Predictions of a model fitted to DFT for real and hypothetical materials (not simulated directly)

ML-r2SCAN predicts that a Zn3V electrode on a-Al2O3 (remark: a learned potential made the glass; this method failed a lab check) has an effective workfunction Φ_eff of 3.88 eV. ML-r2SCAN with hybrid band edges gives the SiGe–a-SiTiO4 interface (remark: a learned potential made the glass; this method failed a lab check) a CBO (SiTiO4 relative to SiGe) of 1.27 eV.